Neural-network predictions for known or invented materials.

ML-r2SCAN run on Sr5Cu2O8(1 0 1) in I4/mmm, No. 139 finished: VBM depth below vacuum = 4.87 eV
ML-r2SCAN+D4 run on Cu2CdP8(0 1 0) in P1, No. 1 finished: VBM depth below vacuum = 4.94 eV
ML-r2SCAN+rVV10 run on KZnScCl6 in P-31c, (0001) surface finished: VBM depth below vacuum = 6.55 eV
ML-r2SCAN run on Na2ZnMnO4 in P2/c, (10-1) surface finished: VBM depth below vacuum = 4.50 eV
ML-r2SCAN run on Gd4Bi6S5O10(0001) in R-3, No. 148 finished: VBM depth below vacuum = 5.25 eV
ML-r2SCAN run on LaCrO4 (lanthanum chromate(V)) in P2_1/c, No. 14, (0 1 1) face finished: VBM depth below vacuum = 4.85 eV
ML-r2SCAN run on CaCu3Sn4O12(3 1 0) in Im-3, No. 204 finished: VBM depth below vacuum = 5.50 eV
ML-r2SCAN+rVV10 run on Mg4Te3I2(0 0 1) in I-4m2, No. 119 finished: VBM depth below vacuum = 6.29 eV
ML-r2SCAN run on Mg4CdSe5(1 2 0) in I-4, No. 82 finished: VBM depth below vacuum = 6.41 eV
ML-r2SCAN run on NiCrTiS4(1 0 0) in Cm, No. 8 finished: VBM depth below vacuum = 5.29 eV
ML-r2SCAN run on Sr2TaScAs4(1 2 0) in I-4, No. 82 finished: VBM depth below vacuum = 4.01 eV
ML-r2SCAN run on Fe6MoO12(1 0 1) in P-1, No. 2 finished: VBM depth below vacuum = 6.62 eV
ML-r2SCAN run on YPtSbO6 in P-31c, (0001) surface finished: VBM depth below vacuum = 4.80 eV
ML-r2SCAN+rVV10 run on BaSb2O6 (barium antimonate) in P-31m, No. 162, (11-22) face finished: VBM depth below vacuum = 6.71 eV
ML-r2SCAN+rVV10 run on Li2Ca2ThS5(0 0 1) in C2/m, No. 12 finished: VBM depth below vacuum = 5.30 eV
ML-r2SCAN+rVV10 run on CdSnS2 in R-3m, (11-26) surface finished: VBM depth below vacuum = 4.72 eV
ML-r2SCAN+rVV10 run on YCo3S6(0 0 1) in I4_1/amd, No. 141 finished: VBM depth below vacuum = 4.88 eV
ML-r2SCAN run on ZnAl6SiAs8(1 1 1) in F-43m, No. 216 finished: VBM depth below vacuum = 5.22 eV
ML-r2SCAN run on Li2ZnSnS4(0 0 1) in I-42m, No. 121 finished: VBM depth below vacuum = 5.22 eV
ML-r2SCAN+rVV10 run on V2GeO6 in P-1, (001) surface finished: VBM depth below vacuum = 6.32 eV
ML-r2SCAN run on Sr2TeSe(0001) in R3m, No. 160 finished: VBM depth below vacuum = 5.20 eV
ML-r2SCAN+rVV10 run on BaBrCl in Pnma, (010) surface finished: VBM depth below vacuum = 6.73 eV
ML-r2SCAN run on CdAl6TiO12(0 1 0) in P-1, No. 2 finished: VBM depth below vacuum = 6.69 eV
ML-r2SCAN run on ThMnSbN in P4/nmm, (101) surface finished: VBM depth below vacuum = 3.75 eV